Surrogate-model predictions for real and hypothetical materials (not calculations).

ordered YAu2Ga0.5Al0.5 in P-3m1 was studied in ML-r²SCAN, where its smallest principal plasma frequency equals 3.80 eV. Mn2Ni2CuSi in Pmc21 was studied in ML-r²SCAN, where its smallest principal plasma frequency equals 2.34 eV. Within ML-r²SCAN, Zr3SiC in Cmcm is found to have a smallest principal plasma frequency of 2.67 eV. Y8Mg3V8Te8Au3C2 in R-3m was studied in ML-r²SCAN, where its smallest principal plasma frequency equals 0.79 eV.